These calculated values have been blurred a little, so none is exact

Crystal & Symmetry & System & Method & Result \\
\hline
Ge & - & Be interstitial migration, q = +2 & approximate r²SCAN & migration barrier in all three dimensions 0.46 eV \\
corundum Al$_2$O$_3$ & R$\bar{3}$c & Ge interstitial migration, q = 0 & approximate r²SCAN & E$_{mig}$ within the (0 0 1) plane 1.47 eV \\